Machine-learning estimates for materials that may not exist.

AlGaAs2 (001) contacted by PdTe
functional: ML-r²SCAN
interface energy: 0.6 J/m²

Si (110) contacted by Ni3B, with segregated Sb
functional: ML-r²SCAN
interface energy: 0.3 J/m²

Ge (100) contacted by Ti2AlN
functional: ML-r²SCAN
interface energy: -0.3 J/m²

Nb3Ge on GaN(000-1)
functional: ML-r²SCAN
interface energy: 0.7 J/m²